Estimates, from a fitted model

Columns: ML-estimated heat of formation [eV/atom]; ML-estimated volume per atom [Å³]; ML-estimated thermal conductivity [W/(m K)]
IrFeO₄, -1.18 10.4 19.6
InLa₂N₃, -1.15 16.8 3.24
Mo₁₀Gd₂₆O₆₉, -3.24 13.3 1.70
BiLuO₃, -2.52 14.7 1.67
V6Ni16Fe7, -0.16 11.5 25.3
Cu₂P₃, -0.17 16.0 3.37
Ce5Ir3, -0.72 25 1.48
FeI3, -0.30 36 1.11
Sr3Tl3SbSe7, -1.14 29 0.389
CuO₄, -0.12 12.2 5.4
SH4S3 (Pmna), -0.12 16.3 2.73
auric iodide, -0.06 38 0.71
Sb3Br8, -0.62 34 0.53
Er₂Fe₃H₆O₁₀Rb₂, -1.93 11.9 1.72
ScAl3H12, -0.11 11.1 6.5
Pt₄Gd₃ (R3̄), -1.15 21 7.0
RuCr₃, 0.05 12.6 12.5
Si₂SF₁₄, -2.70 13.4 1.36
Bi1.8Sb0.2Se3, -0.28 28 0.67
LiO₂Pr, -3.10 12.9 2.38
Li₅P₃O₁₀, -2.66 11.1 2.87
V₃Te₅, -0.48 23 1.67
RuW (Pm3̄m), 0.00 14.6 44.3
PdMnS₂, -0.69 18.5 3.68
CaGaPO5, -2.85 11.4 3.31
F₁₅Mn₂Rb₃Si₂, -3.30 14.7 1.25
NdCoS₀.₆O₂.₃₈₅ (Pnma), -2.45 13.3 2.65
HfGa₀.₁₄Zn₂.₈₆, -0.30 16.3 22.7
GdNaSe₂, -1.90 26 2.19
Co₂Mn, -0.12 12.1 56
Ca₀.₄Mg₀.₁TaO₃ (Pnma), -3.21 12.2 2.72
Rb₂O₅, -0.81 19.7 0.95